formula & theory & remark & Φ$_{Bp}$ [eV] \\
\hline
film of cubic SrHg (100) on orthorhombic Bi$_2$GeO$_5$ (100) & ML-r²SCAN+rVV10 with HSE06 band edges & this method failed a lab check & 3.03 \\
film of Heusler Co$_2$FeSi (111) on orthorhombic AlGaN$_2$ (010) [wurtzite (10-10)], coincidence cell 4 & ML-r²SCAN+rVV10 with HSE06 band edges & this method failed a lab check & 2.47 \\